# Output of a DFT surrogate for materials that may not exist

ML-DFT (r2SCAN) run on Ra3Cu4O7 in Immm, No. 71, at 300 K finished: median speed of heat-carrying phonons = 2.17 km s⁻¹
ML-DFT (r2SCAN) run on BiLaO3 in C2/c, No. 15, at 300 K finished: median speed of heat-carrying phonons = 1.75 km s⁻¹
ML-r²SCAN+U run on Hg2GeO4 in Pnma, No. 62, at 300 K finished: median speed of heat-carrying phonons = 1.47 km s⁻¹
ML-DFT (r2SCAN) run on In3LaS6 in R-3, No. 148, at 300 K finished: median speed of heat-carrying phonons = 2.12 km s⁻¹
ML-DFT (r2SCAN) run on AgCrSnS4 in Imma, No. 74, at 300 K finished: median speed of heat-carrying phonons = 2.30 km s⁻¹
ML-DFT (r2SCAN) run on Fr4CsKRh2F12 in I222, at 300 K finished: median speed of heat-carrying phonons = 1.32 km s⁻¹
ML-r²SCAN+U run on Fr2TiF6 in P-62m, No. 189, at 300 K finished: median speed of heat-carrying phonons = 1.50 km s⁻¹
ML-DFT (r2SCAN) run on Sr3BiAlS6 in P2_1, No. 4, at 300 K finished: median speed of heat-carrying phonons = 2.09 km s⁻¹
ML-DFT (r2SCAN) run on CaTi4(AsO4)6 in R-3, at 300 K finished: median speed of heat-carrying phonons = 2.30 km s⁻¹
ML-r²SCAN+rVV10 run on SrSiAs2 in I-42d, No. 122, at 300 K finished: median speed of heat-carrying phonons = 1.91 km s⁻¹
ML-r²SCAN+rVV10 run on LaAs3S6 in Cm, No. 8, at 300 K finished: median speed of heat-carrying phonons = 1.83 km s⁻¹
ML-DFT (r2SCAN) run on CaSeO4 in P-43m, at 300 K finished: median speed of heat-carrying phonons = 2.63 km s⁻¹